Cs2CuCdCl6 (I4/mmm) / ML-r2SCAN+rVV10 / effective mass of electrons 4.3 m_e
Li2Tl3Si2BO8 (P-3m1) / ML-DFT-r2SCAN / effective mass of electrons 0.59 m_e